Estimates from a network trained on simulations (not first-principles results).

Crystal  Symmetry  System  Theory  Remark  Result
amorphous As81Al19 oxide  -  -  ML-DFT-HSE06  a learned potential made the glass  predicted gap with tail states 4.56 eV
ordered KMg$_{0.5}$Cd$_{0.5}$Sb  P$\bar{4}$m2  -  ML-r²SCAN+rVV10  without LO-TO splitting  highest zone-center phonon frequency 225 cm-1
AgAu$_2$Mg$_8$  Immm  (112) slab  an ML model of the study of adsorption in HSE06+D4 (starting from r²SCAN's structures)  -  adsorption energy of C by HSE06+D4 3.51 eV
bilayer Ni₂AsBr₂  -  -  ML-r²SCAN+rVV10  this method failed a lab check  work of separation 0.290 J/m²
HoLaO₁₀Tc₂  P4̄m2  -  ML-DFT-r2SCAN  -  shear modulus 20.3 GPa
InN$_3$Si$_4$Sn$_2$  R$\bar{3}$m  point defect v$_{In}^{×}$, In-rich  ML-DFT-r2SCAN  -  formation energy 0.84 eV
amorphous 29.9Nb$_2$O$_5$–48.1WO$_3$–22.1HfO$_2$ (mol%)  -  -  ML-r²SCAN with HSE06's shift  a learned potential made the glass; this method failed a lab check  predicted Tauc gap 4.11 eV
CoLa$_4$O$_8$Zn  F$\bar{4}$3m  at 300 K  ML-r²SCAN+U  -  isotopically pure lattice thermal conductivity 4.4 W/(m K)
LiPaS3  C2/m  (201) surface  ML-DFT-r2SCAN  -  surface energy 0.30 J/m2
a-Ga$_{23}$Sb$_{43}$Se$_{28}$Te$_6$  -  -  ML-r²SCAN+D3  a learned potential made the glass  predicted gap without tail states 1.24 eV
WO$_3$(010) (monoclinic tungsten trioxide type) covered by CuZn(110)  -  -  ML-r²SCAN+rVV10 with HSE06 band edges  -  electron barrier 0.02 eV
β-Ga$_2$O$_3$(100)–ZrVSi interface  -  -  ML-r²SCAN with HSE06 band edges  this method failed a lab check  electron barrier 0.14 eV